Please note that all values here are machine-learned estimates of the indicated method's results, not actual calculations or measurements. Some random noise has been added.

The ML-estimated r2SCAN value of the dopant segregation energy (positive if the dopant prefers the semiconductor interior to every interface site) for substitutional Sb on the Si site at the amorphous Ta0.7Ga0.3O2.2/Si(001) interface (remark: an idealized interface; a learned potential made the glass) is 0.2 eV.
Within the ML-estimated r2SCAN approximation, the interface segregation energy (referenced to the dopant inside the semiconductor, negative if the best interface site attracts it) for a single Nb interstitial at the junction of PtGe2 and Si(110) (remark: an idealized interface) takes the value -2.32 eV.
ML-estimated r2SCAN puts the interface segregation energy (lowest-energy interface site minus semiconductor bulk site) for Si on a host lattice site at the Ge(001) face beneath a layer of RhGe (remark: an idealized interface) at -0.5 eV.
The ML-estimated r2SCAN number for the segregation energy per dopant atom of interstitial H at an interface site in the ScNi2Ga/Si(111) stack (remark: an idealized interface) is -1.8 eV.
